Output of a DFT surrogate for real and hypothetical materials:

crystal  space group  method  B/G ratio
Sr₆Cu₂Si₆Ge₃Rh  P3̄m1  ML-DFT (r2SCAN)  1.52
CrCoTe₂S₂  P3m1  ML-r2SCAN+rVV10  2.23
Hf₃NiPt₂ZnIn₂  Amm2  ML-DFT (r2SCAN)  2.21
Y₃Cu₄Si₁₂  Cmce  ML-DFT (r2SCAN)  1.69
BaZn₄As₁₂  Im3̄  ML-DFT (r2SCAN)  1.74
IrCuIn₂  P4/mmm  ML-DFT (r2SCAN)  3.49
SrCaCd₂F₈  I4̄  ML-DFT (r2SCAN)  3.26
HfAuPdRh  Pmmm  ML-DFT (r2SCAN)  2.21
W2CuB2  P4/mbm  ML-DFT (r2SCAN)  1.79
Sc₂AlSi₃Rh₆Au₃  Fmmm  ML-DFT (r2SCAN)  2.63
Bi2CaSbO6  Fm-3m  ML-DFT (r2SCAN)  3.13
YbCuAl2  R-3m  ML-DFT (r2SCAN)  1.44